Surrogate-model predictions

Compound & Space group & Case & Functional & Remark & Result \\
\hline
W & Im-3m & H migration by the vacancy mechanism, bcc, on W's site, paired with a vacancy of W & ML-r2SCAN meta-GGA & - & migration barrier 1.26 eV \\
ZnSe (zinc(II) selenide) & - & Co interstitial migration, charge state +1 & ML-predicted r2SCAN meta-GGA & - & migration barrier 0.41 eV \\
quartz (silicon dioxide) & P3₂21 & Be–Sr complex (Be_{Si}–Sr_{Si}) & surrogate HSE06 hybrid DFT & shallow levels aren't counted & transition level above valence band (-1/-2) 3.67 eV \\
monoclinic hafnia & P2₁/c & B–S complex (B_{Hf}–S_{O}) & surrogate HSE06 hybrid DFT & shallow levels aren't counted & transition level below conduction band (-2/-3) 0.16 eV \\
wurtzite GaN & P63mc & F on N's site next to Na on Ga's site & ML-estimated HSE06 hybrid DFT & - & binding energy (positive if they attract) (F_N(+2) + Na_Ga(-1) → F_N–Na_Ga(+1)) 2.21 eV \\
cubic zinc sulphide & - & Ag–Ti complex (Ag_{Zn}–Ti_{Zn}) & surrogate HSE06 hybrid DFT & - & binding energy (positive if they attract) (Ag_Zn(-1) + Ti_Zn(+1) → Ag_Zn–Ti_Zn(0)) 0.54 eV \\
alpha-aluminum oxide & - & Zr–Fe complex (Zr_{Al}–Feᵢ) & ML-estimated HSE06 hybrid DFT & shallow levels aren't counted & transition level above valence band (+1/0) 5.96 eV \\
4H-SiC & P63mc & As on C's site next to a vacancy of C & ML-estimated HSE06 hybrid DFT & - & binding energy (positive if they attract) (between neutral defects) 2.08 eV \\